Values estimated by a neural network for known or invented materials (not simulated directly):

We ran ML-r²SCAN on KLi2Y3F12 (space group R3, No. 146) and found that its average volume per atom is 12.9 Å^3/atom.